InGaAs (In content 68.75%)/Zn0.875Mg0.125Se0.75Te0.25 heterojunction (substrate: GaAs(001)) | ML-HSE06 with spin–orbit coupling (remark: this method failed a lab check) | hole barrier from the first layer into the second: 0.7 eV
InGaAs (In content 50%)/GaAsP (P content 87.5%) heterojunction (substrate: In0.5625Ga0.4375As(001)) | ML-HSE06 with spin–orbit coupling (remark: this method failed a lab check) | hole barrier from the first layer into the second: 0.0 eV
InGaSb (In content 25%)/MgSeTe (Te content 6.25%) heterojunction (substrate: In0.8125Al0.1875As(001)) | ML-HSE06 with spin–orbit coupling (remark: this method failed a lab check) | hole barrier from the first layer into the second: 2.3 eV
SiGe (Ge content 18.75%)/Ge heterojunction (substrate: Si0.25Ge0.75(110)) | ML-HSE06 with spin–orbit coupling (remark: this method failed a lab check) | hole barrier from the first layer into the second: -0.6 eV
HgZnTe (Hg content 31.25%)/InAlSb (In content 18.75%) heterojunction (substrate: GaSb(001)) | ML-HSE06 with spin–orbit coupling (remark: this method failed a lab check) | hole barrier from the first layer into the second: -0.2 eV
GaAsSb (Sb content 93.75%)/AlGaSb (Al content 43.75%) heterojunction (substrate: GaAs(001)) | ML-HSE06 with spin–orbit coupling (remark: this method failed a lab check) | hole barrier from the first layer into the second: 0.2 eV
In0.6875Ga0.3125As0.5625P0.4375/In0.75Ga0.25As on In0.25Ga0.75As(001) | ML-HSE06 with spin–orbit coupling (remark: this method failed a lab check) | hole barrier from the first layer into the second: -0.3 eV
In0.6875Al0.3125As0.5625Sb0.4375/Al0.6875Ga0.3125Sb on Zn0.375Cd0.625Se(001) | ML-HSE06 with spin–orbit coupling (remark: this method failed a lab check) | hole barrier from the first layer into the second: -0.2 eV
In0.75Al0.1875Ga0.0625As0.75Sb0.25/InGaSb (In content 43.75%) heterojunction (substrate: InAs(110)) | ML-HSE06 with spin–orbit coupling (remark: this method failed a lab check) | hole barrier from the first layer into the second: -0.7 eV
Si0.5625Ge0.40625Sn0.03125/Ge heterojunction (substrate: GaAs(110)) | ML-HSE06 with spin–orbit coupling (remark: this method failed a lab check) | hole barrier from the first layer into the second: -0.3 eV
AlGaSb (Al content 25%)/GaSb heterojunction (substrate: Al0.6875Ga0.3125As(001)) | ML-HSE06 with spin–orbit coupling (remark: this method failed a lab check) | hole barrier from the first layer into the second: -0.1 eV
In0.8125Al0.125Ga0.0625As/In0.75Ga0.25As0.875P0.125 heterojunction (substrate: In0.47Al0.53As(110)) | ML-HSE06 with spin–orbit coupling (remark: this method failed a lab check) | hole barrier from the first layer into the second: 0.0 eV
In0.5625Al0.4375As0.9375P0.0625/InP heterojunction (substrate: InP(001)) | ML-HSE06 with spin–orbit coupling (remark: this method failed a lab check) | hole barrier from the first layer into the second: 0.2 eV
ZnMgTe (Zn content 93.75%)/In0.4375Al0.125Ga0.4375As0.75Sb0.25 heterojunction (substrate: GaSb(001)) | ML-HSE06 with spin–orbit coupling (remark: this method failed a lab check) | hole barrier from the first layer into the second: -0.4 eV
In0.25Ga0.75As0.125Sb0.875/Hg0.5625Zn0.4375Se on GaSb(110) | ML-HSE06 with spin–orbit coupling (remark: this method failed a lab check) | hole barrier from the first layer into the second: 0.9 eV
GaP/ZnS0.625Se0.25Te0.125 heterojunction (substrate: Al0.9375Ga0.0625P(001)) | ML-HSE06 with spin–orbit coupling (remark: this method failed a lab check) | hole barrier from the first layer into the second: 0.3 eV
InGaAs (In content 18.75%)/InGaAs (In content 68.75%) heterojunction (substrate: InP(001)) | ML-HSE06 with spin–orbit coupling (remark: this method failed a lab check) | hole barrier from the first layer into the second: 0.1 eV
In0.3125Ga0.6875As0.75Sb0.25/Al0.0625Ga0.9375As0.4375Sb0.5625 heterojunction (substrate: GaP0.25Sb0.75(001)) | ML-HSE06 with spin–orbit coupling (remark: this method failed a lab check) | hole barrier from the first layer into the second: -0.1 eV
InGaAs (In content 31.25%)/AlGaAs (Al content 37.5%) heterojunction (substrate: InAs(001)) | ML-HSE06 with spin–orbit coupling (remark: this method failed a lab check) | hole barrier from the first layer into the second: 0.1 eV
InGaAs (In content 62.5%)/InAlAs (In content 25%) heterojunction (substrate: In0.625Al0.375As(001)) | ML-HSE06 with spin–orbit coupling (remark: this method failed a lab check) | hole barrier from the first layer into the second: 0.3 eV
In0.1875Ga0.8125As0.8125Sb0.1875/Al0.25Ga0.75As0.0625Sb0.9375 heterojunction (substrate: InP(001)) | ML-HSE06 with spin–orbit coupling (remark: this method failed a lab check) | hole barrier from the first layer into the second: -0.5 eV
InGaSb (In content 12.5%)/In0.3125Al0.6875As0.4375Sb0.5625 heterojunction (substrate: GaSb(001)) | ML-HSE06 with spin–orbit coupling (remark: this method failed a lab check) | hole barrier from the first layer into the second: 0.5 eV
InGaSb (In content 37.5%)/Al0.1875Ga0.8125As0.125Sb0.875 heterojunction (substrate: In0.125Al0.875Sb(001)) | ML-HSE06 with spin–orbit coupling (remark: this method failed a lab check) | hole barrier from the first layer into the second: 0.1 eV
ZnCdSe (Zn content 31.25%)/In0.8125Al0.0625Ga0.125As heterojunction (substrate: InP(110)) | ML-HSE06 with spin–orbit coupling (remark: this method failed a lab check) | hole barrier from the first layer into the second: -0.9 eV